Estimates, from a fitted model

For each compound: ML-estimated Debye temperature θ_D [K]; ML-estimated modulus of compression [GPa]; ML-estimated rigidity modulus [GPa]; ML-estimated heat conductivity [W/(m K)]; ML-estimated average atomic volume [Å^3]
Hf0.1Nb0.9SbOs: 300, 178, 77, 6.9, 19.38
Sr3ZrBiAs2: 218, 43.8, 26.3, 1.00, 30.6
Tm2Co12P7: 464, 189, 95, 3.30, 12.07
Tb8Rh5N12: 401, 181, 96, 11.0, 13.23
Cd4O(SO3)3: 264, 46.6, 18.0, 1.77, 14.34
Cr6SnTe10 [P3221]: 201, 41.8, 24.6, 1.42, 25.5
Sr3Ir4Pb13: 147, 61, 22.4, 7.2, 26.0
Sr2NiO3: 437, 111, 62, 3.50, 14.42
Pr3Si4Pd4: 282, 116, 41.5, 8.4, 19.41
Rb0.6Cs0.4MnSb: 167, 22.0, 13.3, 2.34, 32.5
CaW0.15Mo0.85O4 [I41/a]: 388, 80, 37.5, 3.42, 13.03
Ba0.5Eu0.5: 113, 10.8, 7.4, 6.3, 54.2
Fe4TePt12: 240, 229, 67, 10.0, 14.93
Mo5GeAs2: 411, 221, 101, 12.5, 15.35
ScAs2Rh2: 311, 149, 54, 12.4, 16.03
WS1.39Se0.61: 256, 59, 42.4, 47.0, 18.53
LaHg3: 136, 58, 16.5, 14.3, 24.8
Hf2.6Ni2Sn0.4: 288, 153, 66, 12.1, 17.00
LaCu0.4O0.1Te1.9: 212, 53, 26.2, 0.91, 29.3
La0.95Y0.05Ag0.4Te2: 202, 50, 24.5, 0.77, 30.8
CsI0.96Br0.04: 125, 12.6, 7.0, 0.91, 47.5
RbAgC1.5Ta0.5: 171, 30.4, 13.7, 2.97, 26.0
LaIn4Si2Pt: 251, 88, 36.6, 17.2, 22.4
NaSbFe: 239, 42.6, 22.9, 4.21, 21.9
ErCdPd: 206, 90, 30.0, 21.0, 21.0
PbNa2SnSe4: 181, 28.9, 14.5, 0.57, 26.6
FeRhO3: 498, 220, 81, 11.2, 10.18
As4Mn2Pd3: 230, 93, 31.7, 5.9, 16.71
cupric iodide: 134, 17.6, 8.8, 1.48, 32.1
Sb4N: 206, 45.1, 26.5, 2.24, 25.4
Tb3Sn13Rh4: 248, 91, 42.3, 10.9, 22.2
Zn3Co2O6: 458, 200, 65, 5.7, 10.02